According to ML-r2SCAN with hybrid band edges, a film of a-Si0.8Ti0.2O2 on InP (remark: a learned potential made the glass; this method failed a lab check) has a ΔEc (barrier for electrons) of 2.93 eV. According to ML-r2SCAN+rVV10, 1L SnO in contact with HfTe2 has an unrelaxed work of separation W_sep of 0.20 J/m². According to ML-HSE06 on a learned potential's paths, O diffusion via vacancies in K1 O4 Pu1 (C2/c, monoclinic) (ion charge: 2, path: the easiest) has a barrier height for migration of 0.63 eV. At the ML-r2SCAN+rVV10 level, Ac8 Pd9 Se12 (I-42d, tetragonal) shows an effective mass (holes) of 1.24 m_0. According to ML-DFT (PBEsol), Ca3Pt2Te (Cmmm) has a shear modulus of 25.3 GPa. According to ML-DFT (r2SCAN), Ce3PrAl12Cu6Rh9 (I4/mmm) has a shear modulus of 66 GPa. At the ML-DFT (r2SCAN) level, Hf3Ta/a-ZrO2, with 7 O/nm² at the interface (remark: a learned potential made the glass; this method failed a lab check) shows an effective workfunction Φ_eff of 3.56 eV. At the ML-HSE06+D3 level, a neutral Se monovacancy (VSe) in Bi1 La1 Se3 (R3m, rhombohedral) (Se-rich) shows a formation energy of 2.32 eV. According to ML-r2SCAN+rVV10 with HSE06 band edges, H on Se's site in InAlSe3 (Cc) (in the growth that favours it most) (remark: further charges may be stable) has a defect formation energy at mid-gap of 1.29 eV. According to ML-DFT (r2SCAN), Cu2 Hg1 S1 Se3 Si1 (Cm, monoclinic) (remark: without LO-TO splitting) has an ω_max(Γ) of 464 1/cm. At the ML-DFT (r2SCAN) level, Mg8 S7 Se1 (F-43m, cubic) shows a bulk elastic modulus of 59 GPa. According to ML-r2SCAN+rVV10, P63/mmc MoS2(0001) on P63/m Ti3Se4(11-20) (remark: this method failed a lab check) has an interfacial work of separation of 0.27 J/m².